About these data: all values are estimated by a machine-learned model of the named method and are neither calculated nor measured. Some random noise has been added.

ML-estimated r2SCAN | an interstitial Ag atom at the boundary between Si(001) and a film of amorphous ErLaO3 (remark: an idealized interface; a learned potential made the glass) | segregation energy per atom (most stable interface position minus a position inside the semiconductor) | -1.50 eV
Here the solute segregation energy (energy with the dopant at its preferred interface site less that with it in the semiconductor) for the N_i defect at the junction of Sr and SiGe(001) (remark: an idealized interface) is given by ML-estimated r2SCAN as -2.5 eV.
The value we adopt for the ML-estimated r2SCAN solute segregation energy (energy with the dopant at its preferred interface site less that with it in the semiconductor) of a single Ru interstitial at the interface of Mg (hcp) on Si(001) (remark: an idealized interface) is about -2.3 eV.
Entry for the Ta interstitial at the interface of Si(001) with an overlayer of amorphous Sc0.9Hf0.1O1.55 (remark: an idealized interface; a learned potential made the glass): ML-estimated r2SCAN dopant segregation energy = 0.1 eV.
